Approximate values from a learned model:

With ML-r2SCAN+rVV10, we obtain for the monoclinic Ti<sub>5</sub>O<sub>2</sub> (010) surface (space group C2/c) a work function of 3.54 eV.

Calculations on the tetragonal Ru<sub>4</sub>CoSi (111) surface (space group P4/mmm) with ML-r2SCAN meta-GGA yield a work function of 4.81 eV.

With ML-r2SCAN meta-GGA, we obtain for the cubic TiRu<sub>3</sub> (110) surface (space group Pm-3m) a work function of 4.32 eV.

With ML-r2SCAN meta-GGA, we obtain for the monoclinic Zr<sub>2</sub>TaC<sub>2</sub> (010) surface (space group C2/m) a work function of 3.56 eV.

Calculations on the triclinic Cr<sub>4</sub>Ga<sub>11</sub> (100) surface (space group P-1) with ML-r2SCAN meta-GGA yield a work function of 4.33 eV.

With ML-DFT-LDA, we obtain for the cubic NbCo<sub>4</sub>Zn (331) surface (space group F-43m) a work function of 4.81 eV.

With ML-r2SCAN+rVV10, we obtain for the orthorhombic FeSc<sub>2</sub>RuTe<sub>6</sub> (010) surface (space group Pmn2<sub>1</sub>) a work function of 5.07 eV.

With ML-r2SCAN meta-GGA, we obtain for the orthorhombic LiZr<sub>3</sub>Ir<sub>3</sub>AlPt<sub>2</sub> (010) surface (space group Imm2) a work function of 3.94 eV.

With ML-GGA-PBEsol, we obtain for the orthorhombic SrCo<sub>5</sub>As<sub>3</sub> (110) surface (space group Cmcm) a work function of 3.24 eV.

Calculations on the trigonal MnFe<sub>4</sub>Cd (20-21) surface (space group P-3m1) with ML-r2SCAN meta-GGA yield a work function of 3.95 eV.

Calculations on the hexagonal Ho<sub>5</sub>Tl<sub>4</sub> (0001) surface (space group P6<sub>3</sub>/mcm) with ML-r2SCAN+rVV10 yield a work function of 3.27 eV.

With ML-r2SCAN meta-GGA, we obtain for the (10-14) surface of Hf8Ti3RuAu4 (space group R-3m) a work function of 3.67 eV.

With ML-r2SCAN meta-GGA, we obtain for the (210) surface of AuSbSe (space group P213) a work function of 4.82 eV.

Calculations on the trigonal Zr<sub>3</sub>YN<sub>4</sub> (10-12) surface (space group P-3m1) with ML-r2SCAN meta-GGA yield a work function of 2.76 eV.

Calculations on the trigonal Sb<sub>3</sub>AsIrRu<sub>3</sub> (10-11) surface (space group P-3m1) with ML-r2SCAN meta-GGA yield a work function of 4.71 eV.

With ML-r2SCAN meta-GGA, we obtain for the orthorhombic Ti<sub>5</sub>CuIr<sub>2</sub>Rh<sub>4</sub> (013) surface (space group Immm) a work function of 4.16 eV.

Calculations on the tetragonal Ti<sub>2</sub>Ag (103) surface (space group P4/mmm) with ML-r2SCAN meta-GGA yield a work function of 4.10 eV.

Calculations on the tetragonal Ba<sub>3</sub>Bi<sub>6</sub>Te<sub>5</sub>PtAu<sub>12</sub> (100) surface (space group I4/mmm) with ML-r2SCAN+rVV10 yield a work function of 4.13 eV.

Calculations on the (100) surface of RbLiZnSbSi (space group P4/nmm) with ML-r2SCAN+rVV10 yield a work function of 3.08 eV.

With ML-r2SCAN meta-GGA, we obtain for the orthorhombic Y<sub>6</sub>Rh<sub>5</sub>Cu (100) surface (space group Cmmm) a work function of 3.45 eV.

With ML-r2SCAN meta-GGA, we obtain for the orthorhombic RhSi<sub>2</sub> (111) surface (space group Cmce) a work function of 4.84 eV.

Calculations on the (101) surface of Co2Ni2Cu (space group I4/mmm) with ML-r2SCAN meta-GGA yield a work function of 4.52 eV.

Calculations on the monoclinic Sc<sub>3</sub>Au<sub>7</sub>Ge<sub>4</sub> (112) surface (space group C2/m) with ML-r2SCAN meta-GGA yield a work function of 4.58 eV.

Calculations on the (001) surface of YPd2Au8 (space group C2/m) with ML-r2SCAN meta-GGA yield a work function of 4.98 eV.

Calculations on the orthorhombic Co<sub>5</sub>Pt<sub>3</sub>B (150) surface (space group Cmcm) with ML-r2SCAN meta-GGA yield a work function of 4.92 eV.

Calculations on the tetragonal KSr<sub>2</sub>Ir<sub>4</sub> (100) surface (space group I-42d) with ML-r2SCAN meta-GGA yield a work function of 2.58 eV.

Calculations on the rhombohedral Ca<sub>3</sub>Zr<sub>4</sub>O<sub>8</sub> (0001) surface (space group R-3m) with ML-r2SCAN meta-GGA yield a work function of 3.46 eV.

Calculations on the trigonal Sr<sub>2</sub>Rh (10-13) surface (space group P-3m1) with ML-r2SCAN meta-GGA yield a work function of 2.46 eV.

Calculations on the cubic TaCo<sub>3</sub> (211) surface (space group Pm-3m) with ML-r2SCAN meta-GGA yield a work function of 4.48 eV.

Calculations on the tetragonal ScPd<sub>5</sub>Se (102) surface (space group P4/mmm) with ML-DFT-LDA yield a work function of 4.85 eV.

With ML-r2SCAN+rVV10, we obtain for the (20-1) surface of Y5GaSn5 (space group C2/m) a work function of 3.71 eV.

With ML-r2SCAN meta-GGA, we obtain for the tetragonal YTa<sub>2</sub>As<sub>2</sub>C (102) surface (space group P4/mmm) a work function of 3.96 eV.